A fitted model's guesses for materials that may not exist (not first-principles results):

Ga₇Si₃₁As₃₅Te₉S₁₈ glass by an ML model of a learned potential -> specific mass 3.72 g/cm³
YCu₅ contact on In₂AsP (001) by ML-r²SCAN with HSE06 band edges (remark: this method failed a lab check) -> electron barrier height -0.27 eV
monoclinic La₆Mg₃Ge₃Bi₄O₂₄ [P2₁/c, No. 14], at 300 K by ML-r²SCAN+U -> κL (isotopically pure) 1.47 W/m-K
monoclinic Rh₂SeIn [P2/m, No. 10] by ML-r²SCAN -> bulk modulus K 130 GPa
orthorhombic ZnNb₄C₂ [Cmcm, No. 63], (023) slab by ML-r²SCAN -> work function Φ 3.72 eV
monoclinic C₁₄H₁₆N₆O₄ [P2₁, No. 4], (001) slab by ML-r²SCAN -> ionisation energy 5.76 eV
PbPr2Si2Se8 [Cc] by ML-r²SCAN -> high-frequency dielectric constant ε∞ 7.21
Si₀.₆₅Zr₀.₂₅Ca₀.₁O₀.₇₆N₀.₇₆ glass by ML-r²SCAN+rVV10 (remark: a learned potential made the glass) -> gravimetric density 3.55 g/cm³
amorphous Ta0.9Sc0.1O2.4 on GaN by ML-r²SCAN with hybrid band edges (remark: a learned potential made the glass; this method failed a lab check) -> conduction band offset (barrier for electrons) 1.34 eV
monoclinic ordered CdSnAs₀.₅P₁.₅ [C2, No. 5] by ML-DD-r²SCANH with spin-orbit coupling -> estimated band gap 0.91 eV
a-SiO₂/a-HfO₂ interface with Ra–Te oxide interlayer (cation ratio 75:25) by ML-r²SCAN (remark: a learned potential made the glass; this method failed a lab check; the HfO2 is largely crystalline) -> ΔVth -1.173 V
87.6TiO₂·12.4Nb₂O₅ glass by ML-r²SCAN (remark: a learned potential made the glass) -> zero-frequency dielectric constant 30.9
orthorhombic HgLaRbSe₃ [Cmcm, No. 63] by ML-r²SCAN+rVV10 -> shear modulus 13.8 GPa
monoclinic Al₃PtLi₂Ge₆N₁₂ [Pc, No. 7] by ML-HSE -> estimated band gap 1.53 eV
orthorhombic Ti₃SrCa₂O₉ [Cmm2, No. 35] by ML-r²SCAN -> effective hole mass 2.07 mₑ
tetragonal Co₃PRu₁₀ [I4̄2m, No. 121] by ML-r²SCAN -> estimated band gap 0.00 eV
Sc in Au at 400 K by ML-r²SCAN -> free energy of grain boundary segregation -0.20 eV
K3TaSe4 [Pmn21], interstitial H by an ML model of the study of a defect (r²SCAN+rVV10, against HSE06's band edges) (remark: further charges may be stable) -> defect formation energy E_f (EF at midgap, most favorable chemical potentials) 1.78 eV
CdCu4NiF12 [R3] by ML-r²SCAN+U -> shear modulus 26.8 GPa
hexagonal In₂Sc₉Si₄B₁₂ [P6̄2m, No. 189], (0001) slab by ML-DFT-LDA -> γ_surf 0.91 J m⁻²
I-43m Ca4Al6O13(100) on P42/mnm TiO2(110), fit 3 by ML-r²SCAN+rVV10 with HSE06 band edges -> ΔEv (Ca₄Al₆O₁₃ relative to TiO₂) 0.26 eV
triclinic BiBaO₄ [P1, No. 1] by ML-r²SCAN -> mean linear CTE at room temperature 11.2 ×10⁻⁶ K⁻¹
rhombohedral Hf₃CoTe₆ [R3̄, No. 148] by ML-r²SCAN+D4 -> E_f -0.78 eV atom⁻¹
hexagonal Zn₁₁As₃Ge₄Sb₂Te₁₀ [P6̄2m, No. 189], (213̄1) slab by ML-r²SCAN+rVV10 -> γ_surf 0.59 J m⁻²
cubic Cu₂Zn₃O [P4₁32, No. 213], (110) slab by ML-r²SCAN -> r²SCAN ΔE_ads(H) -0.33 eV
Li2La2Ga2Bi2Mo4O23 [P21/c] by ML-HSE -> high-frequency dielectric constant ε∞ 4.18
rhombohedral Ta₃YS₆ [R32, No. 155] by ML-HSE -> estimated band gap 0.95 eV
AlAs₀.₈₇₅P₀.₁₂₅/GaAs heterostructure on Ge(110) by ML-HSE06 + spin-orbit coupling (remark: this method failed a lab check) -> ΔEv (AlAs₀.₈₇₅P₀.₁₂₅ relative to GaAs) -0.65 eV
cubic Ag₂Pd₆S [Fm3̄m, No. 225], (331) slab by ML-r²SCAN+rVV10 -> γ_surf 1.60 J m⁻²
amorphous Cu90Zr10 oxide by ML-r²SCAN with HSE06's shift (remark: a learned potential made the glass; this method failed a lab check) -> estimated optical band gap Eg from the Tauc plot 3.33 eV
rhombohedral Sm₂Ba₃O₆ [R3̄c, No. 167], (112̄3) slab, from the bulk band edges by ML-HSE (remark: 4f levels left out) -> ionisation energy 4.33 eV
NaTaO₃/Sr₀.₅Ca₀.₅TiO₃ heterostructure on PrScO₃(001) by an ML model of a dielectric-dependent hybrid + spin-orbit coupling (remark: this method failed a lab check) -> ΔEc (Sr₀.₅Ca₀.₅TiO₃ relative to NaTaO₃) -0.24 eV